Predictions of a model fitted to DFT for possibly hypothetical materials (not calculations):

ML-DFT (r2SCAN) run on Y6Ag3MoPt12Rh5 [Immm], neutral Pt vacancy, Pt-rich finished: defect formation enthalpy ΔH_f = 1.28 eV
ML-r²SCAN+rVV10 run on Fm-3m CaS(100) on F-43m ZnS(110) (remark: this method failed a lab check) finished: W_sep = 0.40 J m⁻²
ML-r²SCAN+rVV10 run on Ca₂SbI [No. 166] finished: estimated energy band gap = 1.40 eV
ML-DFT (r2SCAN) run on CuGe₁₆Pt₄Rh₃ [No. 5] finished: incompressibility = 125 GPa
ML-r²SCAN+rVV10 run on 1L-GaSe on an Au(111) electrode finished: unrelaxed work of separation W_sep = 0.50 J m⁻²
ML-hybrid DFT (HSE06) run on amorphous As96Ti4 oxynitride with 35% N (remark: a learned potential made the glass) finished: estimated band gap E_g including band-tail states = 3.04 eV
ML-DFT (r2SCAN) run on crystalline HfMg gate electrode on HfO₂ (remark: a learned potential made the glass) finished: unrelaxed work of separation = 3.22 J m⁻²
ML-r²SCAN with hybrid band edges run on B₀.₆Ba₀.₄O₁.₁₁N₀.₁₂ on top of 1L-WSe₂ (remark: a learned potential made the glass; this method failed a lab check) finished: conduction band offset (CBO, barrier for electrons) = 2.82 eV
ML-DFT (r2SCAN) run on La₂Ru₄Si₃P [No. 99] finished: incompressibility = 125 GPa
ML-r²SCAN+rVV10 with HSE06 band edges run on 1L-PtTe₂ on a Ti(101̄1) electrode (remark: this method failed a lab check) finished: Schottky barrier height for electrons = 1.17 eV
ML-r²SCAN+rVV10 with HSE06 band edges run on Pt₂Ge(101̄1) (P6̄2m)/RuS₂(100) (Pa3̄) interface (remark: this method failed a lab check) finished: Schottky barrier height for electrons = 0.29 eV
ML-DFT (r2SCAN) run on crystalline Ru₃Rh gate electrode on HfO₂ (remark: a learned potential made the glass) finished: unrelaxed work of separation = 1.47 J m⁻²